Within ML-r2SCAN+rVV10, a film of Rh(100) on PdSb₂(100) (remark: this method failed a lab check) is found to have a work of separation per unit area of 3.22 J m⁻².